These calculated values have been blurred a little, so none is exact

compound	symmetry	case	theory	remark	result
monoclinic HfO2	-	La_Hf substitutional defect paired with a single F atom replacing O at nearest-neighbour distance	approximate HSE06	-	ε(0/-2) referenced to the valence band edge 5.74 eV
silicon	-	N in place of one Si atom paired with a Sb_Si substitution	approximate HSE06	-	binding energy for E_F pinned at the valence band's top -0.25 eV
GaN	-	vacancy-mediated O_N (V_N partner), q = +2, wurtzite	approximate HSE06	The guest and the vacancy have formal charges of one sign, so they may repel, and be kept together only by the definition	energy barrier for diffusion (excluding formation) (within the (0 0 1) plane) 3.67 eV
3C-SiC	-	Al on the Si site next to a vacant Si site	approximate HSE06	Al_Si–v_Si(+1) can rearrange into a lower defect; Al_Si–v_Si(0) can rearrange into a lower defect; Al_Si–v_Si can rearrange into a lower defect	+1/0 level, VBM-referenced -0.04 eV
sapphire (Al2O3)	-	1NN complex of substitutional Ge on the Al site with a single Ca atom replacing Al	approximate HSE06	-	binding energy, neutral complex from neutral partners 5.92 eV
w-AlN	-	empty Al lattice site immediately neighbouring B substituting for Al	approximate HSE06	B_Al–v_Al can rearrange into a lower defect; v_Al can rearrange into a lower defect	defect-pair binding energy for B_Al(0) + v_Al(-1) → B_Al–v_Al(-1) 0.93 eV
Hf0.5Zr0.5O2 in hafnia's polar orthorhombic form, with Hf and Zr in alternate (001) planes	-	nearest-neighbour pair of the Ta-on-Hf substitution and a vacancy left by a missing O atom	approximate HSE06	some electrons of Ta_Hf–v_O(-5) may be the host's own; Ta_Hf–v_O(-5) may not be converged	-3/-5 charge-state transition energy above the VBM 5.21 eV
monoclinic ZrO2	P21/c	interstitial O atom directly beside the O interstitial	approximate HSE06	-	binding energy of the +2 complex 0.03 eV
beta-Ga2O3	C2/m	Ge on Ga's site next to Zn on Ga's site	approximate HSE06	-	binding energy (positive if they attract) (between neutral defects) 3.65 eV